Surrogate-model predictions

{"formula": "Al3Sc(111) bonded to C(110) (diamond structure)", "xc": "surrogate r2SCAN+rVV10", "remark": "this method failed its lab check", "ideal work of separation [J/m²]": 4}
{"formula": "CoSi2(111) (Fm-3m) on Nb(100) (Im-3m)", "xc": "surrogate r2SCAN+rVV10", "ideal work of separation [J/m²]": 4.4}
{"formula": "I4/mmm WSi2(101) on P-3m1 SrMg2As2(0001)", "xc": "surrogate r2SCAN+rVV10", "remark": "this method failed a lab check: work of separation", "ideal work of separation [J/m²]": 1.2}
{"formula": "BaZrN2(001) (P4/nmm) on GeO2(100) (P42/mnm)", "xc": "surrogate r2SCAN+rVV10", "ideal work of separation [J/m²]": 0.9}
{"formula": "Zr3Ge(100) (P42/n) on CaF2(110) (Fm-3m)", "xc": "surrogate r2SCAN+rVV10", "remark": "this method failed a lab check: work of separation", "ideal work of separation [J/m²]": 1.2}
{"formula": "TaIr3(110) (Pm-3m) on V6Si5(011) (Ibam)", "xc": "surrogate r2SCAN+rVV10", "ideal work of separation [J/m²]": 4.9}
{"formula": "Sr(001) bonded to BaO(001) (rock salt structure)", "xc": "surrogate r2SCAN+rVV10", "remark": "this method failed a lab check: a work of adhesion's change between two substrates", "ideal work of separation [J/m²]": 0.6}
{"formula": "Ni2Si(001) (Pnma) on PaN(100) (Fm-3m)", "xc": "surrogate r2SCAN+rVV10", "ideal work of separation [J/m²]": 3}
{"formula": "ScAl3(110) (Pm-3m) on MgMoN2(10-12) (P63/mmc)", "xc": "surrogate r2SCAN+rVV10", "remark": "this method failed a lab check: work of separation", "ideal work of separation [J/m²]": 3.2}
{"formula": "Sc2S3(001) (Fddd) on Ag2MoO4(110) (Fd-3m)", "xc": "surrogate r2SCAN+rVV10", "ideal work of separation [J/m²]": 1.1}
{"formula": "HfH2(101) (I4/mmm) on Na3AgO2(001) (Ibam)", "xc": "surrogate r2SCAN+rVV10", "remark": "this method failed a lab check: work of separation", "ideal work of separation [J/m²]": 0.9}
{"formula": "NdTe(100) (Fm-3m) on CaSc2O4(001) (Pnma)", "xc": "surrogate r2SCAN+rVV10", "remark": "this method failed a lab check: work of separation", "ideal work of separation [J/m²]": 1}
{"formula": "Nb4N5(100) (I4/m) on SrPd5(10-10) (P6/mmm)", "xc": "surrogate r2SCAN+rVV10", "ideal work of separation [J/m²]": 2.6}
{"formula": "Si(111) (Fd-3m) on BaAu2P4(001) (Fddd)", "xc": "surrogate r2SCAN+rVV10", "ideal work of separation [J/m²]": 2.1}
{"formula": "R-3c Ba3W2O9(11-20) on P42/mnm ZnF2(101)", "xc": "surrogate r2SCAN+rVV10", "ideal work of separation [J/m²]": 0.8}
{"formula": "Fm-3m ThN(100) on Fm-3m RbCl(100)", "xc": "surrogate r2SCAN+rVV10", "remark": "this method failed a lab check: work of separation", "ideal work of separation [J/m²]": 0.3}
{"formula": "Pd2Si(0001) (P-62m) on MoTe2(0001) (P63/mmc)", "xc": "surrogate r2SCAN+rVV10", "remark": "this method failed a lab check: work of separation", "ideal work of separation [J/m²]": 0.9}
{"formula": "Cu(111) (Fm-3m) on Th3N4(0001) (R-3m)", "xc": "surrogate r2SCAN+rVV10", "remark": "this method failed a lab check: work of separation", "ideal work of separation [J/m²]": 1.7}
{"formula": "Pm-3m SrMg(111) on R-3 ZnGeO3(0001)", "xc": "surrogate r2SCAN+rVV10", "remark": "this method failed a lab check: work of separation", "ideal work of separation [J/m²]": 1.9}
{"formula": "Cu3Au(111) (Pm-3m) on YMg(110) (Pm-3m)", "xc": "surrogate r2SCAN+rVV10", "ideal work of separation [J/m²]": 2.8}
{"formula": "ZnWO4(010) (P2/c) on NdPdBi(110) (F-43m)", "xc": "surrogate r2SCAN+rVV10", "ideal work of separation [J/m²]": 1.1}
{"formula": "HfRu(110) (Pm-3m) on Sn(110) (I41/amd)", "xc": "surrogate r2SCAN+rVV10", "ideal work of separation [J/m²]": 2.6}
{"formula": "V(110) (Im-3m) on LaOF(100) (P4/nmm)", "xc": "surrogate r2SCAN+rVV10", "remark": "this method failed a lab check: work of separation", "ideal work of separation [J/m²]": 1.7}
{"formula": "Fe2B(101) (I4/mcm) on TiRu(110) (Pm-3m)", "xc": "surrogate r2SCAN+rVV10", "ideal work of separation [J/m²]": 4.6}